crystal & space group & case & functional & result \\
\hline
boron sulfide (B$_2$S$_3$) & Cm, #8 & at T = 300 K & ML-r2SCAN+rVV10 & lattice thermal conductivity κ$_l$ in the absence of isotopic disorder 21 W m-1 K-1 \\
MgZnSe$_2$ & Pnn2, #34 & temperature: 300 & ML-r2SCAN & average lattice thermal conductivity κ$_L$ at 300 K without isotope scattering (Boltzmann transport equation, r2SCAN) 13 W m-1 K-1 \\
Y$_3$FeO$_6$ & P2, #3 & at T = 300 K & ML-r2SCAN+U & lattice thermal conductivity κ$_l$ in the absence of isotopic disorder 6 W m-1 K-1 \\
NbPPtSe$_3$ & Pca2$_1$, #29 & at T = 300 K & ML-r2SCAN & lattice thermal conductivity κ$_l$ in the absence of isotopic disorder 13 W m-1 K-1 \\
Na$_5$Nb$_2$F$_{13}$ & C2/m, #12 & at T = 300 K & ML-r2SCAN & lattice thermal conductivity κ$_l$ in the absence of isotopic disorder 1.2 W m-1 K-1 \\
Rb$_2$Mg$_7$Ta$_7$PbO$_{24}$ & P2$_1$, #4 & - & ML-r2SCAN & average lattice thermal conductivity κ$_L$ at 300 K without isotope scattering (Boltzmann transport equation, r2SCAN) 2.8 W m-1 K-1 \\
PdPtBr$_6$ & P$\bar{3}$1m, #162 & at T = 300 K & ML-r2SCAN+rVV10 & lattice thermal conductivity κ$_l$ in the absence of isotopic disorder 1.8 W m-1 K-1 \\
BaAgScTe$_3$ & P2$_1$/m, #11 & at T = 300 K & ML-r2SCAN+rVV10 & lattice thermal conductivity κ$_l$ in the absence of isotopic disorder 1.3 W m-1 K-1 \\